Learned estimates of DFT results for known or invented materials (not calculations)

With ML-r²SCAN, we obtain for intermetallic ZrTaBe4 (No. 8) a fraction of daylight transmitted by a 10-nm-thick film of 25.5 %.
With ML-r2SCAN with HSE06 band edges, we obtain for Zn on Sr's site in Sr2Ca4Zn3N6 (P42/mbc) (in the growth that favours it most) (remark: further charges may be stable) a defect formation energy ΔHD,q (q = +2, EF = EV) of 2.19 eV.
Calculations on CsMn4H3F16 (No. 15) with ML-r2SCAN+U yield a formation energy with SOC of -2.61 eV atom⁻¹.
Calculations on Na2Ag(CO3)2 (No. 14) with ML-r²SCAN yield a predicted direct band gap of 0.90 eV.